tetragonal Ca2PdIn2 (P4/mbm, No. 127) by ML-DFT-r2SCAN -> E_f -0.59 eV/atom